Estimates for ideal, clean interfaces

[estimated r²SCAN+rVV10] cubic YZn(100) with a tetragonal TaMoN(001) overlayer: work of interfacial separation = 2.72 J/m2
[estimated r²SCAN+rVV10] orthorhombic ZrGeTe₄(010) with a trigonal Ta₂C(01-11) overlayer (remark: this method failed a lab check: work of separation): work of interfacial separation = 1.35 J/m2
[estimated r²SCAN+rVV10] orthorhombic YCuS₂(100) with a tetragonal CoPt(100) overlayer (remark: this method failed a lab check: work of separation): work of interfacial separation = 1.53 J/m2
[estimated r²SCAN+rVV10] rhombohedral Sb₂Te₃(0001) with a C49 HfGe₂(001) overlayer (remark: this method failed a lab check: work of separation): work of interfacial separation = 0.64 J/m2
[estimated r²SCAN+rVV10] trigonal Ge₂Sb₂Te₅(0001) with a hexagonal Na₃P(0001) overlayer: work of interfacial separation = 0.47 J/m2
[estimated r²SCAN+rVV10] Rh(111) on Ti-ended Ti5Si3(0001) (Mn5Si3 structure) (remark: this method has passed no lab check, and failed one on pairs that react): work of separation (WoS) = 5.28 J/m2
[estimated r²SCAN+rVV10] P63/mmc Co(0001) on P63/mmc Ti3Al(0001): work of interfacial separation = 4.78 J/m2
[estimated r²SCAN+rVV10] orthorhombic K₂SO₄(001) with a tetragonal V₃B₂(100) overlayer (remark: this method failed a lab check: work of separation): work of interfacial separation = 0.94 J/m2
[estimated r²SCAN+rVV10] tetragonal MnIr(112) with a hexagonal Sr(0001) overlayer: work of interfacial separation = 2.55 J/m2
[estimated r²SCAN+rVV10] cubic CoAl₂O₄(110) with a cuprite Cu₂O(110) overlayer: work of interfacial separation = 1.66 J/m2
[estimated r²SCAN+rVV10] trigonal ThCu₂P₂(10-11) with a ζ-Fe2N-type V₂C(110) overlayer (remark: this method failed a lab check: work of separation): work of interfacial separation = 3.18 J/m2
[estimated r²SCAN+rVV10] t-HfO₂(100) with a tetragonal Pd₄Se(001) overlayer (remark: this method failed a lab check: work of separation): work of interfacial separation = 1.51 J/m2
[estimated r²SCAN+rVV10] cubic V₃Sn(110) with a hexagonal TiSe(10-10) overlayer: work of interfacial separation = 3.51 J/m2
[estimated r²SCAN+rVV10] tetragonal AgInS₂(110) with a NiAs-type RhTe(10-10) overlayer (remark: this method failed a lab check: work of separation): work of interfacial separation = 0.82 J/m2
[estimated r²SCAN+rVV10] tetragonal CuGaS₂(103) with a hexagonal ZrNi₃(0001) overlayer (remark: this method failed a lab check: work of separation): work of interfacial separation = 2.57 J/m2
[estimated r²SCAN+rVV10] tetragonal Fe₂B(211) with a tetragonal MoO₂(101) overlayer: work of interfacial separation = 2.3 J/m2
[estimated r²SCAN+rVV10] orthorhombic Ru₄Si₃(001) with a NaCl-type TbAs(100) overlayer: work of interfacial separation = 2.13 J/m2
[estimated r²SCAN+rVV10] cubic HfRu(110) with a rhombohedral Bi(0001) overlayer: work of interfacial separation = 1.83 J/m2
[estimated r²SCAN+rVV10] hexagonal C(0001) with a tetragonal Hf₂Si(101) overlayer: work of interfacial separation = 0.96 J/m2
[estimated r²SCAN+rVV10] I4/mcm Nb5Ge3(110) on P2/c InTaO4(010) (remark: this method failed a lab check: work of separation): work of interfacial separation = 2.29 J/m2
[estimated r²SCAN+rVV10] cubic ZrO₂(111) with a cubic RuAl(100) overlayer (remark: this method failed a lab check: work of separation): work of interfacial separation = 2.15 J/m2
[estimated r²SCAN+rVV10] cubic MgAl₂O₄(100) with a tetragonal ZnGeAs₂(100) overlayer: work of interfacial separation = 1.5 J/m2
[estimated r²SCAN+rVV10] cubic In₂O₃(100) with a cubic Sc₄C₃(100) overlayer: work of interfacial separation = 3.49 J/m2
[estimated r²SCAN+rVV10] P63/mmc Ta2GaC(0001) on 4H SiC(0001)B (remark: this method failed a lab check: work of separation): work of interfacial separation = 5.57 J/m2
[estimated r²SCAN+rVV10] scheelite-type CaZnF₄(001) with a monoclinic Ni₃Sn₄(20-1) overlayer (remark: this method failed a lab check: work of separation): work of interfacial separation = 0.39 J/m2
[estimated r²SCAN+rVV10] hexagonal Hf(10-11) with a cubic TaIr₃(110) overlayer: work of interfacial separation = 6.06 J/m2
[estimated r²SCAN+rVV10] P4/mmm NbRu(110) on I4/mcm W5Si3(101): work of interfacial separation = 4.67 J/m2
[estimated r²SCAN+rVV10] cubic MgS(100) with a cubic PbTe(100) overlayer: work of interfacial separation = 0.35 J/m2
[estimated r²SCAN+rVV10] tetragonal BaTiO₃(110) with an orthorhombic Fe₃Al₂Si₄(010) overlayer (remark: this method failed a lab check: work of separation): work of interfacial separation = 2.03 J/m2
[estimated r²SCAN+rVV10] I41/amd ThCl4(001) on I-42m Cu2HgSiTe4(001): work of interfacial separation = 0.3 J/m2
[estimated r²SCAN+rVV10] I4/mcm SrS2(112) on F-43m CuI(110): work of interfacial separation = 1.01 J/m2
[estimated r²SCAN+rVV10] rhombohedral Al₄C₃(0001) with a trigonal BeF₂(10-11) overlayer: work of interfacial separation = 0.64 J/m2